Machine-learning estimates, not calculations

Calculations on I4/mmm TiAl3(001) on F-43m BeTe(110) with ML-r2SCAN+rVV10 (remark: this method failed a lab check: work of separation) yield a work of separation of 1.41 J/m2.
Calculations on orthorhombic SrSn(001) deposited on rhombohedral HgIn(01-12) with ML-r2SCAN+rVV10 yield a work of separation of 1.18 J/m2.
With ML-r2SCAN+rVV10, we obtain for orthorhombic Ir2Si(100) deposited on orthorhombic ScSi(010) a work of separation of 4.71 J/m2.
With ML-r2SCAN+rVV10, we obtain for rhombohedral SrCN2(01-12) deposited on orthorhombic RuAs2(010) a work of separation of 0.68 J/m2.
Calculations on rock-salt NiO(100) deposited on cubic Li2AgSb(100) with ML-r2SCAN+rVV10 yield a work of separation of 0.98 J/m2.
Calculations on P4/mmm CuAu(110) on P63/mmc Nb2AlC(0001) with ML-r2SCAN+rVV10 yield a work of separation of 4.42 J/m2.
With ML-r2SCAN+rVV10, we obtain for orthorhombic YSi(010) deposited on hexagonal Ru(10-10) a work of separation of 4.17 J/m2.
Calculations on hexagonal WC(10-10) deposited on cubic RbCl(100) with ML-r2SCAN+rVV10 (remark: this method failed a lab check: work of separation) yield a work of separation of 0.33 J/m2.
Calculations on CrB-type NiB(111) deposited on L12 NbRh3(100) with ML-r2SCAN+rVV10 yield a work of separation of 4.5 J/m2.
With ML-r2SCAN+rVV10, we obtain for cubic InAs(110) deposited on rhombohedral RbTbS2(10-14) a work of separation of 0.47 J/m2.
Calculations on hexagonal MoC(11-20) deposited on monoclinic YTaO4(001) with ML-r2SCAN+rVV10 (remark: this method failed a lab check: work of separation) yield a work of separation of 1.99 J/m2.
Calculations on Im-3m Na(110) on P-3m1 CaZn2P2(0001) with ML-r2SCAN+rVV10 (remark: this method failed a lab check: work of separation) yield a work of separation of 0.71 J/m2.
Calculations on Pm-3m YbPd(111) on C2/c Nb2O5(100) with ML-r2SCAN+rVV10 (remark: this method failed a lab check: work of separation) yield a work of separation of 1.55 J/m2.
With ML-r2SCAN+rVV10, we obtain for P6/mmm NbB2(10-11) on Pnma YF3(010) (remark: this method failed a lab check: work of separation) a work of separation of 0.63 J/m2.
Calculations on I4/mcm Ta2B(101) on P63/mmc Zn(0001) with ML-r2SCAN+rVV10 yield a work of separation of 3.19 J/m2.
With ML-r2SCAN+rVV10, we obtain for cubic Mo3Si(110) deposited on orthorhombic AgCuS(010) (remark: this method failed a lab check: work of separation) a work of separation of 3.16 J/m2.
With ML-r2SCAN+rVV10, we obtain for P6322 BaAl2O4(0001) on Imma Zn2SnO4(001) [spinel (100)] a work of separation of 2.17 J/m2.
Calculations on Pm-3m NdZn(111) on F-43m AlSb(111)B with ML-r2SCAN+rVV10 (remark: this method failed a lab check: work of separation) yield a work of separation of 2.1 J/m2.
Calculations on rhombohedral YOF(0001) deposited on trigonal MgBe2N2(0001) with ML-r2SCAN+rVV10 yield a work of separation of 0.49 J/m2.
Calculations on cubic GeTe(110) deposited on orthorhombic AlO2H(100) with ML-r2SCAN+rVV10 yield a work of separation of 0.35 J/m2.
Calculations on hexagonal AuSn(0001) deposited on B2 TmTl(111) with ML-r2SCAN+rVV10 yield a work of separation of 2.75 J/m2.
Calculations on M-GdNbO4(110) deposited on rutile-type CoF2(100) with ML-r2SCAN+rVV10 yield a work of separation of 1.29 J/m2.
With ML-r2SCAN+rVV10, we obtain for the Nb(110)/CoO-terminated PtCoO2(01−11) interface (remark: this method has passed no lab check, and failed one on pairs that react) a work of separation of 4.03 J/m2.
With ML-r2SCAN+rVV10, we obtain for Co(0001) on V-ended VB2(0001) (aluminium diboride structure) (remark: this method has passed no lab check, and failed one on pairs that react) a work of separation of 5.35 J/m2.
With ML-r2SCAN+rVV10, we obtain for P4/mmm Ba2Nb5O9(001) on P21/c SrBiO3(10-1) (remark: this method failed a lab check: work of separation) a work of separation of 2.21 J/m2.
Calculations on P63/mcm Y5Ge3(10-10) on P6222 CrSi2(10-10) with ML-r2SCAN+rVV10 (remark: this method failed a lab check: work of separation) yield a work of separation of 3.49 J/m2.
With ML-r2SCAN+rVV10, we obtain for hexagonal CaIn2P2(0001) deposited on orthorhombic perovskite BaTiO3(100) a work of separation of 0.99 J/m2.
With ML-r2SCAN+rVV10, we obtain for bcc Cr(100) deposited on orthorhombic TiSi(110) a work of separation of 3.14 J/m2.
With ML-r2SCAN+rVV10, we obtain for trigonal InSiTe3(0001) deposited on cubic Na2Se(111) a work of separation of 0.3 J/m2.
Calculations on Pn-3m Cu2O(111) on Pmn21 Cu2CdSiS4(110) with ML-r2SCAN+rVV10 yield a work of separation of 0.94 J/m2.
Calculations on trigonal SiO2(10-10) deposited on hexagonal SrIn2P2(0001) with ML-r2SCAN+rVV10 yield a work of separation of 2.36 J/m2.
With ML-r2SCAN+rVV10, we obtain for Fm-3m Ir(110) on Cmcm CaAg(001) a work of separation of 3.16 J/m2.